Calculated results with some random noise added

- 4H-SiC, N_C-P_C complex: approximate HSE06 binding energy of the +2 complex -0.32 eV
- HfZrO4 [Pc], La replacing a Zr atom, an ordered alloy: approximate HSE06 transition level above valence band (0/-1) 0.66 eV